Machine-learning estimates, not calculations

film of SrCu2O2(100) (I41/amd) on SrO(100) (Fm-3m) by ML-r²SCAN+rVV10 -> work of separation W_sep 1.41 J m-2
film of Cr3C2(101) (Pnma) on ZnSiAs2(101) (I-42d) by ML-r²SCAN+rVV10 (remark: this method failed a lab check: work of separation) -> work of separation W_sep 2.13 J m-2
film of Ba2ZrS4(001) (I4/mmm) on InNbO4(110) (P2/c) by ML-r²SCAN+rVV10 -> work of separation W_sep 1.07 J m-2
film of YSi2(11-20) (P6/mmm) on TaSi2(10-11) (P6422) by ML-r²SCAN+rVV10 -> work of separation W_sep 2.16 J m-2
film of TiB(001) (Pnma) on LaSeF(0001) (P63/mmc) by ML-r²SCAN+rVV10 (remark: this method failed a lab check: work of separation) -> work of separation W_sep 1.26 J m-2
Ta(110) deposited on Sr-ended SrHfO3(010) by ML-r²SCAN+rVV10 (remark: this method failed a lab check: a work of adhesion's change between two substrates) -> work of separation W_sep 1.48 J m-2
Zr(0001) deposited on V2C(110) by ML-r²SCAN+rVV10 (remark: this method has passed no lab check, and failed one on pairs that react) -> work of separation W_sep 4.31 J m-2
film of BeAl2O4(100) (Pnma) on GdAlO3(110) (Pnma) by ML-r²SCAN+rVV10 -> work of separation W_sep 3.02 J m-2
film of TmIn3(100) (Pm-3m) on Tb(0001) (P63/mmc) by ML-r²SCAN+rVV10 -> work of separation W_sep 2.46 J m-2
film of MgB2(10-10) (P6/mmm) on CdAs2O6(10-11) (P-31m) by ML-r²SCAN+rVV10 (remark: this method failed a lab check: work of separation) -> work of separation W_sep 2.63 J m-2
Pm-3m FeNi3(100) on F-43m BeSe(110) by ML-r²SCAN+rVV10 (remark: this method failed a lab check: work of separation) -> work of separation W_sep 1.78 J m-2
film of Zn(10-10) (P63/mmc) on HfO2(110) (Fm-3m) by ML-r²SCAN+rVV10 (remark: this method failed a lab check: work of separation) -> work of separation W_sep 0.9 J m-2
Y(0001) deposited on N-ended ε-TaN-type TaN(11−21) by ML-r²SCAN+rVV10 (remark: this method has passed no lab check, and failed one on pairs that react) -> work of separation W_sep 3.8 J m-2
film of TaS2(0001) (P63/mmc) on LaScO3(001) (Pnma) by ML-r²SCAN+rVV10 (remark: this method failed a lab check: work of separation) -> work of separation W_sep 0.7 J m-2
I-43m Li3NbO4(110) on I-42d ZnSnP2(110) by ML-r²SCAN+rVV10 -> work of separation W_sep 0.66 J m-2
Ce(001) on SiC(10−10) (4H structure) by ML-r²SCAN+rVV10 (remark: this method failed its lab check) -> work of separation W_sep 3.54 J m-2
film of ZrMo2(110) (Fd-3m) on Co(110) (Fm-3m) by ML-r²SCAN+rVV10 -> work of separation W_sep 4.65 J m-2
P6/mmm NdGa2(0001) on Fm-3m TiN(100) by ML-r²SCAN+rVV10 -> work of separation W_sep 1.64 J m-2
film of BiOBr(001) (P4/nmm) on AlSb(100) (F-43m) by ML-r²SCAN+rVV10 -> work of separation W_sep 0.5 J m-2
Pm-3m ZrRu(111) on P63mc PbI2(0001) [4H polytype] by ML-r²SCAN+rVV10 (remark: this method failed a lab check: work of separation) -> work of separation W_sep 1.19 J m-2
film of MgI2(0001) (P-3m1) on InN(0001)A (P63mc) by ML-r²SCAN+rVV10 -> work of separation W_sep 0.23 J m-2
film of Ta2B(211) (I4/mcm) on YSb(100) (Fm-3m) by ML-r²SCAN+rVV10 -> work of separation W_sep 2.44 J m-2
film of TaN(10-10) (P-62m) on ThP(100) (Fm-3m) by ML-r²SCAN+rVV10 -> work of separation W_sep 2.64 J m-2
film of ThNi2(0001) (P6/mmm) on ScTaO4(010) (P2/c) by ML-r²SCAN+rVV10 (remark: this method failed a lab check: work of separation) -> work of separation W_sep 1.24 J m-2
P63/mmc MnAs(10-10) on Cmme Pb2OClF(010) by ML-r²SCAN+rVV10 (remark: this method failed a lab check: work of separation) -> work of separation W_sep 0.55 J m-2
Cd(0001) on TiAl-ended Ti3AlC(111) (antiperovskite structure) by ML-r²SCAN+rVV10 (remark: this method has passed no lab check, and failed one on pairs that react) -> work of separation W_sep 2.16 J m-2
film of ScRh3(111) (Pm-3m) on Cu2SnTe3(121) (Imm2) by ML-r²SCAN+rVV10 -> work of separation W_sep 2.64 J m-2
film of YInO3(10-10) (P63cm) on ZnGa2Te4(100) (I-4) by ML-r²SCAN+rVV10 -> work of separation W_sep 0.41 J m-2
film of YCu5(0001) (P6/mmm) on FeSi(110) (P213) by ML-r²SCAN+rVV10 (remark: this method failed a lab check: work of separation) -> work of separation W_sep 3.43 J m-2
film of Au(111) (Fm-3m) on IrGe(011) (Pnma) by ML-r²SCAN+rVV10 -> work of separation W_sep 1.96 J m-2
film of LiPb(11-20) (R-3m) on Ti5Si3(10-11) (P63/mcm) by ML-r²SCAN+rVV10 -> work of separation W_sep 1.89 J m-2
Cmcm CrB(010) on Pm-3m BaSnO3(100) by ML-r²SCAN+rVV10 (remark: this method failed a lab check: work of separation) -> work of separation W_sep 3.64 J m-2